ML estimates for possibly hypothetical materials (not simulated directly)

## hexagonal Al₃N₁₁Si₆ [P6̄2m]
ML-DFT (r2SCAN) results
estimated band gap Eg: 3.13 eV